Estimated by a model fitted to DFT

Within ML-predicted r2SCAN+rVV10, NiSi(001) (Pnma) deposited on FeNi3(110) (Pm-3m) is found to have a work of separation of 3.9 J m-2.